Machine-learning estimates, not calculations

## Cmce P(010) on R-3m MgAl2Se4(0001)
estimated r2SCAN+rVV10 results
work of separation: 0.2 J/m²

## Pnma TiB(001) on Fdd2 Sr3As4(110)
estimated r2SCAN+rVV10 results
remark: this method failed a lab check: work of separation
work of separation: 2.6 J/m²

## niobium disilicide (0001) on BeO<sub>2</sub>H<sub>2</sub>(101)
estimated r2SCAN+rVV10 results
remark: this method failed a lab check: work of separation
work of separation: 0.8 J/m²

## hafnium tritelluride (001) on YCuS<sub>2</sub>(100)
estimated r2SCAN+rVV10 results
remark: this method failed a lab check: work of separation
work of separation: 0.3 J/m²

## tantalum nitride (10-11) [P-6m2] on zirconium dichloride (0001)
estimated r2SCAN+rVV10 results
remark: this method failed a lab check: work of separation
work of separation: 0.5 J/m²

## Pm-3m ThTe(100) on Pm-3m TmMg(100)
estimated r2SCAN+rVV10 results
work of separation: 2.8 J/m²

## Sr<sub>2</sub>GeSe<sub>4</sub>(100) on tribarium silicate (112)
estimated r2SCAN+rVV10 results
work of separation: 1.2 J/m²

## zirconium carbide (100) on Ti<sub>8</sub>C<sub>5</sub>(01-15)
estimated r2SCAN+rVV10 results
work of separation: 1.9 J/m²

## nickel diantimonide (101) on TbZn(100)
estimated r2SCAN+rVV10 results
work of separation: 2.6 J/m²

## Ti<sub>2</sub>GaC(0001) on PdCu<sub>3</sub>(100)
estimated r2SCAN+rVV10 results
work of separation: 4.7 J/m²

## niobium tetratelluride (110) on magnesium metavanadate (10-1)
estimated r2SCAN+rVV10 results
remark: this method failed a lab check: work of separation
work of separation: 0.3 J/m²

## I4/mcm Ta5Ge3(110) on Pm-3m TiTc(110)
estimated r2SCAN+rVV10 results
work of separation: 5 J/m²

## tungsten carbide (10-10) on sodium bromide (100)
estimated r2SCAN+rVV10 results
remark: this method failed a lab check: work of separation
work of separation: 0.3 J/m²

## aluminum(001)/TiAl-terminated antiperovskite-type Ti<sub>3</sub>AlC(001)
estimated r2SCAN+rVV10 results
remark: this method has passed no lab check, and failed one on pairs that react
work of separation: 2.5 J/m²

## silicon ditelluride (01-11) on ruthenium dioxide (110)
estimated r2SCAN+rVV10 results
work of separation: 1.4 J/m²

## copper(110) on LaCuO<sub>3</sub>(01-12)
estimated r2SCAN+rVV10 results
work of separation: 3.1 J/m²

## lead(001)/tugarinovite-type molybdenum dioxide (100)
estimated r2SCAN+rVV10 results
remark: this method has passed no lab check, and failed one on pairs that react
work of separation: 0.7 J/m²

## Cmcm SrSn(111) on Fd-3m La2Zr2O7(110)
estimated r2SCAN+rVV10 results
remark: this method failed a lab check: work of separation
work of separation: 0.8 J/m²

## lithium(110)/Ta-terminated tantalum nitride (10−11) (tungsten carbide type)
estimated r2SCAN+rVV10 results
remark: this method has passed no lab check, and failed one on pairs that react
work of separation: 2.1 J/m²

## rhodium(III) oxide (100) on CaZnF<sub>4</sub>(001)
estimated r2SCAN+rVV10 results
work of separation: 1.7 J/m²

## Pbcn V2C(010) on Fm-3m NiO(100)
estimated r2SCAN+rVV10 results
remark: this method failed a lab check: work of separation
work of separation: 1.7 J/m²

## PrMg(100) on iron monosilicide (100)
estimated r2SCAN+rVV10 results
remark: this method failed a lab check: work of separation
work of separation: 3.1 J/m²

## indium(001) on thallium indium diselenide (100)
estimated r2SCAN+rVV10 results
remark: this method failed a lab check: work of separation
work of separation: 0.3 J/m²

## molybdenum monocarbide (10-10) on yttrium fluorosulfide (0001)
estimated r2SCAN+rVV10 results
remark: this method failed a lab check: work of separation
work of separation: 0.5 J/m²

## bismuth oxyselenide (103) on neodymium oxychloride (001)
estimated r2SCAN+rVV10 results
work of separation: 0.5 J/m²

## copper(111) on aluminum arsenide (110)
estimated r2SCAN+rVV10 results
remark: this method failed a lab check: work of separation
work of separation: 1.7 J/m²

## TiIr<sub>3</sub>(110) on InGaN<sub>2</sub>(100) [wurtzite (11-20)]
estimated r2SCAN+rVV10 results
remark: this method failed a lab check: work of separation
work of separation: 2.7 J/m²

## tantalum dioxide (100) on terbium arsenide (100)
estimated r2SCAN+rVV10 results
work of separation: 0.9 J/m²

## TbMg(110) on tungsten disilicide (101)
estimated r2SCAN+rVV10 results
work of separation: 3.1 J/m²

## platinum digermanide (101) on nickel disilicide (110)
estimated r2SCAN+rVV10 results
work of separation: 2 J/m²

## rhodium(111) on copper(111)
estimated r2SCAN+rVV10 results
work of separation: 4 J/m²

## Cmcm Hf3AlN(010) on I4/mmm Y2BiO2(101)
estimated r2SCAN+rVV10 results
work of separation: 2.3 J/m²